Surrogate-model predictions for possibly hypothetical materials (not calculations)

| Formula | Symmetry | Method | ε_ionic |
|---|---|---|---|
| RbSb2PbF13 | Ima2 | ML-r2SCAN and r2SCAN+rVV10 | 6.4 |
| CdYCsTe3 | Cm | ML-r2SCAN and r2SCAN+rVV10 | 5.7 |